Within ML-DFT-r2SCAN, BaRh₂HfGe (#129) is found to have an elastic shear modulus of 27.9 GPa.
TiNb₂Mo₆ (#2) was studied in ML-DFT-r2SCAN, where its elastic shear modulus equals 88 GPa.